# Learned estimates of DFT results for known or invented materials (not first-principles results)

Al(111)/V2C(111) (ζ-Fe2N type) interface by ML-r2SCAN+rVV10 (remark: this method failed a lab check) → separation work 3.15 J m-2
W(110)/VSi2(11−21) (C40 type) interface by ML-r2SCAN+rVV10 (remark: this method failed a lab check) → separation work 4.76 J m-2
Ce(111) on B-ended Mo2B(001) (CuAl2 structure) by ML-r2SCAN+rVV10 (remark: this method failed a lab check) → separation work 3.64 J m-2
Sn(100)/Si-terminated La2SiO5(010) (X1 oxyorthosilicate type) interface by ML-r2SCAN+rVV10 (remark: this method failed a lab check) → separation work 0.54 J m-2